Machine-learning estimates, not calculations

CuAu-I ordered In0.5Ga0.5As, Na_Ga–Ta_In complex, alloy in an ordered configuration
functional: surrogate HSE06
E_b (positive if bound) for Fermi energy at the conduction band edge: 0.85 eV

diamond (C), Ge_C–K_i complex
functional: estimated HSE06
E_b (positive if bound) for neutral pair from neutral constituents: -0.18 eV

HfSiO4 (I41/amd), Be on Hf's site next to interstitial Mn
functional: ML-estimated HSE06
E_b (positive if bound) for (Be_Hf–Mn_i) (q = 0) from Be_Hf (q = -2) + Mn_i (q = +2): 3.63 eV

monoclinic InGaZnO4 (P2/m), Li_Zn–P_Zn complex, alloy in an ordered configuration
functional: ML-predicted HSE06
E_b (positive if bound) for Fermi energy at the conduction band edge: 0.57 eV

2H-MoS2 (P63/mmc), Al on Mo's site next to Zr on Mo's site
functional: surrogate HSE06
E_b (positive if bound) for (Al_Mo–Zr_Mo) (q = -4) from Al_Mo (q = -2) + Zr_Mo (q = -2): -1.41 eV

h-BN, N_B–Sc_B complex
functional: ML-estimated HSE06
E_b (positive if bound) for neutral pair from neutral constituents: 1.02 eV

monoclinic Ga2O3, Mo_Ga–Ti_Ga complex
functional: ML-HSE06
E_b (positive if bound) for (Mo_Ga–Ti_Ga) (q = +4) from Mo_Ga (q = +3) + Ti_Ga (q = +1): -1 eV

monoclinic ZrO2, Ge_Zr–Fe_i complex
functional: ML-estimated HSE06
E_b (positive if bound) for (Ge_Zr–Fe_i) (q = -2) from Ge_Zr (q = -2) + Fe_i (q = 0): 0.49 eV

4H-SiC (P63mc), Sc on Si's site next to Y on Si's site
functional: ML-predicted HSE06
E_b (positive if bound) for Fermi energy at mid-gap: -0.46 eV

alpha-quartz GeO2 (P3121), Ga_Ge–La_Ge complex
functional: ML-predicted HSE06
E_b (positive if bound) for (Ga_Ge–La_Ge) (q = +1) from Ga_Ge (q = 0) + La_Ge (q = +1): 1.58 eV

polar orthorhombic HfO2 (Pca21), W_Hf–W_Hf complex
functional: ML-HSE06
E_b (positive if bound) for (W_Hf–W_Hf) (q = -2) from W_Hf (q = -1) + W_Hf (q = -1): 0.36 eV

beta-Si3N4, Na_Si–Zr_Si complex
functional: ML-estimated HSE06
E_b (positive if bound) for (Na_Si–Zr_Si) (q = -3) from Na_Si (q = -3) + Zr_Si (q = 0): 0.33 eV

zinc-blende ZnSe (F-43m), Nb on Zn's site next to Te on Se's site
functional: ML-HSE06
E_b (positive if bound) for (Nb_Zn–Te_Se) (q = +1) from Nb_Zn (q = +1) + Te_Se (q = 0): 0.25 eV

alpha-Al2O3, Te_O–O_i complex
functional: estimated HSE06
E_b (positive if bound) for neutral pair from neutral constituents: 1.06 eV

α-SnO (P4/nmm), Sc_Sn–Ta_Sn complex
functional: ML-estimated HSE06
E_b (positive if bound) for Fermi energy at the valence band edge: -0.12 eV

rhombohedral LaAlO3 (R-3c), Li on La's site next to a vacancy of O
functional: surrogate HSE06
E_b (positive if bound) for (Li_La–V_O) (q = -1) from Li_La (q = -2) + V_O (q = +1): 0.6 eV

bixbyite In2O3 (Ia-3), S on O's site next to Ti on In's site
functional: ML-estimated HSE06
E_b (positive if bound) for neutral pair from neutral constituents: 0.05 eV

alpha-quartz SiO2 (P3221), F_O–Si_i complex
functional: surrogate HSE06
E_b (positive if bound) for neutral pair from neutral constituents: 3.19 eV

MgO, Sn_Mg–Te_O complex
functional: ML-estimated HSE06
E_b (positive if bound) for (Sn_Mg–Te_O) (q = 0) from Sn_Mg (q = 0) + Te_O (q = 0): 0.6 eV

CdTe, Ag_Cd–F_i complex
functional: ML-HSE06
E_b (positive if bound) for (Ag_Cd–F_i) (q = -1) from Ag_Cd (q = -1) + F_i (q = 0): 0.07 eV

hexagonal La2O3 (P-3m1), C on La's site next to P on La's site
functional: surrogate HSE06
E_b (positive if bound) for (C_La–P_La) (q = -5) from C_La (q = -3) + P_La (q = -2): 1.68 eV

GaN, Si_Ga–Y_Ga complex
functional: surrogate HSE06
E_b (positive if bound) for Fermi energy at the valence band edge: 0.14 eV

monoclinic ordered Hf0.5Zr0.5O2 (Pc), Al_Zr–V_O complex, alloy in an ordered configuration
functional: ML-predicted HSE06
E_b (positive if bound) for (Al_Zr–V_O) (q = -3) from Al_Zr (q = -1) + V_O (q = -2): -0.25 eV

GaAs, Ca_Ga–Cu_Ga complex
functional: surrogate HSE06
E_b (positive if bound) for neutral pair from neutral constituents: 0.26 eV